According to ML-DFT-r2SCAN, the crystalline Pd₃Hf/a-HfO₂ interface (remark: a learned potential made the glass) has a work of separation with slabs frozen at the interface geometry of 2.82 J/m2.

At the ML-r2SCAN with HSE06 band edges level, the Ta₂AlC–ZnO(10-10) interface (remark: this method failed a lab check) shows an n-type Schottky barrier height of -0.20 eV.

According to ML-r2SCAN with HSE06's shift, Si₁₈.₇Nb₉.₅Hf₃.₅O₆₈.₃ glass (remark: a learned potential made the glass; this method failed a lab check) has an estimated E_g (Tauc) of 4.71 eV.

According to ML-r2SCAN+rVV10 with HSE06 band edges, the In(101)/ML PbI₂ junction (remark: this method failed a lab check) has an n-type Schottky barrier height of -0.26 eV.

According to ML-DFT-r2SCAN, Cu2In3Al in P-6 has a bulk modulus of 76 GPa.

According to ML-DFT-r2SCAN, BaTa2N4 in Cc has a CBM effective mass of 2.09 mₑ.

At the ML model of the study of a defect (r2SCAN, against HSE06's band edges) level, a Rh interstitial defect (Rhᵢ) in HfZnCu₂Te₄ in I-4, #82 (remark: further charges may be stable) shows a defect formation energy at mid-gap under the most favorable growth conditions of 1.76 eV.

According to an ML model of a dielectric-dependent hybrid + SOC, the SrₓCa₁₋ₓZrO₃ (x = 0.5)/SrSnO₃ interface, coherently strained to (001)-oriented PbZr₀.₂₅Ti₀.₇₅O₃ (remark: this method failed a lab check) has a valence band discontinuity ΔE_v (positive if higher in the first layer) of 0.27 eV.